monolayer GaS on Ca2N
functional: ML-r2SCAN+rVV10
unrelaxed interfacial cleavage energy: 1.38 J m⁻²

SrY$_{2}$PdO$_{5}$ (P4/mbm, tetragonal)
functional: ML-DFT (r2SCAN)
average linear thermal expansion coefficient at 300 K: 12.4 ppm/K

Sr$_{3}$UTm$_{2}$P$_{6}$ (C2/m, monoclinic)
functional: ML-DFT (r2SCAN)
m$_{h}$: 1.10 m_e

CuBi2 (Cmc21)
functional: ML-r2SCAN+rVV10
G: 15.0 GPa

NaBiNpS$_{4}$ (Imma, orthorhombic)
functional: ML-r2SCAN+rVV10
CBM effective mass: 12.5 m_e

Th$_{2}$(GeN$_{2}$)N$_{2}$ (P6$_{3}$/mmc, hexagonal), (0001) face
functional: ML-DFT (r2SCAN)
valence band maximum below the vacuum level: 4.50 eV

Ba3TiO5 (I4/mcm)
functional: ML-DFT (r2SCAN)
CBM effective mass: 1.69 m_e

Ca$_{4}$Ti$_{3}$VN$_{8}$ (P4mm, tetragonal)
functional: ML-DFT (r2SCAN)
G: 58 GPa